A neutral N vacancy in K4Y9Al3C4N8 (P1) (N-rich) was studied in ML-r2SCAN, where its formation energy equals 3.45 eV.

A neutral barium-site vacancy (VBa) in Ba₃SrTm₈S₁₆ (C2) (μ_Ba at the Ba-rich limit) was studied in ML-r2SCAN, where its formation energy equals 7.44 eV.

Within ML-r2SCAN+rVV10, a neutral calcium-site vacancy (VCa) in Ca₄AsNTe (Cmcm) (μ_Ca at the Ca-rich limit) is found to have a formation energy of 3.46 eV.

A neutral copper-site vacancy (VCu) in NiCu₂ (P4/mmm) (μ_Cu at the Cu-rich limit) was studied in ML-r2SCAN, where its formation energy equals 1.26 eV.